Machine-learning estimates, not calculations

Compound  Case  Theory  Result
beta-Si3N4  phosphorus–zirconium defect pair (P_Si–Zr_Si)  ML-estimated HSE06  association energy for (P_Si-Zr_Si)⁺ from P_Si⁺ + Zr_Si⁰ (energy cost of separating the pair) 0.28 eV
4H-SiC  yttrium–chromium defect pair (Y_Si–Cr_i)  ML-estimated HSE06  association energy for (Y_Si-Cr_i)⁺ from Y_Si⁻ + Cr_i²⁺ (energy cost of separating the pair) 1.73 eV